# Approximate values from a learned model for materials that may not exist (not first-principles results)

ML-r2SCAN with hybrid band edges gives amorphous Zr2N2O9 on GaN (remark: a learned potential made the glass; this method failed a lab check) an electron barrier of 1.6 eV.
ML-r2SCAN with hybrid band edges predicts that a-Zr0.6Hf0.4O1.22N0.52 in contact with Si (remark: a learned potential made the glass; this method failed a lab check) has an electron barrier of 0.7 eV.